| compound | symmetry | case | functional | remark | result |
|---|---|---|---|---|---|
| Fm-3m InTe(110) on R-3c AlF3(10-14) | - | - | ML-r2SCAN+rVV10 with HSE06 band edges | this method failed a lab check | Schottky barrier height for electrons 2.64 eV |
| Au4Sn6AgBa2 | P6/mmm | - | ML-r2SCAN meta-GGA | - | bulk modulus B 62 GPa |
| β-Al0.75Ga1.25O3/β-Al1.25Ga0.75O3 on β-Al1.5In0.5O3(−201) | - | - | an ML model of a dielectric-dependent hybrid with spin–orbit coupling | this method failed a lab check | barrier height for electrons going from β-Al0.75Ga1.25O3 to β-Al1.25Ga0.75O3 0.45 eV |
| TiCr2AlN4 | Imma | (211) slab | ML-r2SCAN meta-GGA | - | surface energy γ 2.00 J m⁻² |
| crystalline RuC deposited on amorphous HfO2 | - | - | ML-r2SCAN meta-GGA | a learned potential made the glass | rigid work of separation 1.81 J m⁻² |
| MgZn2Se3 | Fdd2 | Mn on Mg's site | ML-r2SCAN with HSE06 band edges | further charges may be stable | (+/0) level relative to the valence band maximum 0.13 eV |
| face-centered cubic Zn | - | isolated W solute atom | ML-r2SCAN meta-GGA | - | ΔH_sol (elemental solute reference) 2.27 eV |
| rock-salt HoS(100)/cubic MgS(100) | - | - | ML-r2SCAN+rVV10 | this method failed a lab check | work of separation 0.61 J m⁻² |